Task: estimate the ML-r2SCAN+rVV10 result for amorphous Ta61La20B15Pb4 oxide (remark: a learned potential made the glass).
Answer: Young's modulus 78 GPa

Task: estimate the ML-r2SCAN result for ScTaCo2Bi2 (space group Pmn2_1).
Answer: shear modulus 72 GPa

Task: estimate the ML-r2SCAN result for CsY5Cd4In3S4 (space group P4/mmm).
Answer: resistivity at 300 K 39 μΩ cm

Task: estimate the ML-r2SCAN result for ordered Mg0.75Zn0.25S (space group Pmn2_1) (temperature: 300).
Answer: mean lattice thermal conductivity with one isotope of each element at 300 K by the Boltzmann equation in r2SCAN 15 W/(m K)

Q: What does ML-DD-RSH-CAM give for S vacancy in Ag3TaS4 (space group P-43m) (remark: further charges may be stable)?
A: The transition level above valence band (+1/0) is 0.4 eV.

Q: What does ML-r2SCAN give for CsNiGe2Cl6(1 0 0) surface (space group Pa-3)?
A: The ionization potential is 6.3 eV.

Q: What does ML-r2SCAN give for P in dilute solid solution in bcc molybdenum?
A: The heat of solution from its element is 0.0 eV.

Q: What does ML-DD-r2SCANH with spin-orbit coupling give for Ra2P2S6 (space group P-1)?
A: The estimated band gap is 4.6 eV.

Task: estimate the ML-r2SCAN result for Ho2PdO4 (space group I-43m).
Answer: energy of formation -2.9 eV per atom

Task: estimate the ML-r2SCAN result for Ba8GeN2(1 0 1) surface (space group C2/m).
Answer: work function 2.3 eV

Task: estimate the ML-r2SCAN result for Ac2C2N (space group I41/amd).
Answer: shear modulus 38 GPa

Q: What does ML-r2SCAN give for Y4NiLa3(0 0 1) surface (space group I4/mmm)?
A: The work function is 2.9 eV.

Q: What does ML-r2SCAN+rVV10 give for the AuIn2(111)–monolayer InSe interface?
A: The unrelaxed work of separation is 0.3 J/m².

Task: estimate the ML-evGW0 result for Cs2VAs2 (space group P-1).
Answer: estimated band gap 1.1 eV

Task: estimate the ML-r2SCAN+rVV10 result for Zr2PdPtSn2 (space group Pm).
Answer: bulk modulus 141 GPa

Task: estimate the ML-r2SCAN result for MgSb2O5(0 1 -1) surface (space group P-1) (from the bulk band edges).
Answer: ionization potential 6.5 eV